Properties predicted by machine learning for real and hypothetical materials.

At the ML-r2SCAN meta-GGA level, Ba2PrRuO6 in C2/m shows a ΔE_f of -2.6 eV atom⁻¹. At the ML-r2SCAN+U level, CdCr2TeO8 in Cmmm shows an electron effective mass m* of 1.5 m_e. According to ML-r2SCAN meta-GGA, the (10-10) face of MgCo2 in P6_3/mmc has a r²SCAN ΔE_ads(O) of -1.6 eV. According to ML-r2SCAN meta-GGA, Y2V2AgPd10Pt9 in C2 has a ΔE_f of -0.5 eV atom⁻¹. According to ML-r2SCAN meta-GGA, melt-quenched amorphous Ni26Si4Zr70 (remark: a learned potential made the glass) has a mass density ρ_m of 6.9 g/cm3. At the ML-r2SCAN meta-GGA level, the (111) surface of FePd2Au in I4/mmm shows a workfunction of 4.6 eV. According to ML-r2SCAN meta-GGA, SrAg2SnAu2 in Pbcm has a G-modulus of 23 GPa. According to ML-r2SCAN+rVV10, LiHfZrIr2ZnSn2 in P-1 has a G-modulus of 56 GPa.